# Machine-learning estimates for possibly hypothetical materials

When Cl1 Sb5 Sr8 (I-4, tetragonal) is calculated with ML-r2SCAN+rVV10, the hole mass is 0.61 m_e. When Ca2 Mo1 O6 Sc1 (P2_1/c, monoclinic) is calculated with ML-r2SCAN+U, the hole mass is 5.1 m_e. We ran ML-r2SCAN+U on Ca1 Cr1 La1 Nb1 O6 (Pc, monoclinic) and found that its hole mass is 5.8 m_e. When Bi2 Mn1 O6 Sc1 (P-1, triclinic) is calculated with ML-r2SCAN meta-GGA, the hole mass is 4.2 m_e. We ran ML-r2SCAN+rVV10 on Ce2 Ge2 Na2 P2 Te5 (P-3m1, trigonal) and found that its hole mass is 6.2 m_e. When Ge30 H48 O2 (P-1, triclinic) is calculated with ML-r2SCAN+rVV10, the hole mass is 2.68 m_e. When Ca1 K2 Se4 Zr1 (P2/m, monoclinic) is calculated with ML-r2SCAN+rVV10, the hole mass is 0.67 m_e. When P2 Rb1 S7 Sc1 (C2, monoclinic) is calculated with ML-r2SCAN+rVV10, the hole mass is 2.10 m_e.